1. Ag6In2Sn (P-1): ML-DFT (r2SCAN) Drude plasma frequency 6.29 eV